At the ML-r2SCAN+U level, Ti3ZnCu2O9 [P42nm] shows a longitudinal elastic wave velocity (vl) of 7.52 km s⁻¹.
According to ML-r2SCAN shifted to the HSE06 gap, Sc2Sb2MoO8 [P21, no. 4] has a Δn(λ → ∞) of 0.110.
According to ML-r²SCAN, HfV2Co9 [P4/mmm, no. 123] has an ε″ (interband, 1.25 eV) of 43.9.
According to ML-r²SCAN, Ca2Ni4GeSb3 [P-4m2, no. 115] has a Re(ε) at 633 nm of -3.8.
At the ML-r²SCAN level, Ti2AlFe2Pd [Imm2, no. 44] shows a reflectance at a wavelength of 450 nm of 52.8 %.
According to ML-r²SCAN, Ba2AuMn [Amm2] has a daylight transmission at 10 nm thickness of 44.7 %.
According to ML-HSE06, LiYbSbWO6 [P21, no. 4] has an estimated lowest direct bandgap of 1.44 eV.
At the ML-r²SCAN level, V6Be5Mo [Immm, no. 71] shows a daylight transmission at 10 nm thickness of 18.0 %.
At the ML-r2SCAN+rVV10 level, HfO2 (001) (Pbca) covered by orthorhombic Mo2C (101) shows an interface dipole of -0.65 eV.
At the ML-r²SCAN level, Ba2V2O7 [P1, no. 1] shows an estimated lowest direct bandgap of 3.64 eV.
According to ML-r²SCAN, Ba2PdAl4Si3 [P-4m2, no. 115] has a Poisson ratio of 0.286.
At the ML-r2SCAN+rVV10 level, a-As64Ge14Se22 (remark: a learned potential made the glass) shows an average atomic coordination of 2.9.
At the ML-r2SCAN+U and HSE06 level, La2Pu2O7 [I41/a, no. 88] shows a max. polar LO freq. of 587 cm⁻¹.
According to ML-r²SCAN, Ba2Ca7 [P-31m, no. 162] has a quasi-static Q_LSPR (−ε1/ε2) at 633 nm of 1.57.
According to ML-r²SCAN, HfCoPdAl [P63mc, no. 186] has a width of the hyperbolic frequency range of 0.000 eV.
According to ML-r²SCAN, CaRb2GeF8 [P2/m, no. 10] has a crystal density of 3.69 g/cm^3.
At the ML-r2SCAN+rVV10 level, cubic La2O3 (110) covered by cubic ZrRh3 (110) shows a closest atomic contact across the interface of 2.05 Å.
According to ML-r²SCAN, PaTiAl2 [Amm2] has a free-carrier plasma energy without interband screening of 2.82 eV.
According to ML-PBEsol, Sc4NiP [P4/mcc, no. 124] has an atomic volume of 18.5 Å3/atom.
According to ML-HSE06, vanadium at the magnesium position in Mg2Si2AsP3 [C2, no. 5] (remark: further charges may be stable) has a donor ionization energy (0/+1) of 1.09 eV.
According to ML-r2SCAN+rVV10, P4/mmm TiAl(110) on Fm-3m HfO2(111) has an interface dipole of 0.44 eV.
At the ML-r²SCAN level, MgTeO4 [Pnc2] shows an E_coh per atom of 4.31 eV atom⁻¹.
At the ML-r2SCAN+U shifted to the HSE06 gap level, RbSn2Ni2F11 [I4/mmm, no. 139] shows a refractive index at 589 nm (E ⊥ c) of 1.57.
At the ML-r²SCAN level, YMn6Ge6 [P6/mmm, no. 191] shows an atomic volume of 14.6 Å3/atom.